Estimated by a model fitted to DFT

According to ML-estimated r2SCAN+rVV10, BaTe(100) on hexagonal CdS(112̄0) has a work of separation of 0.82 J/m2.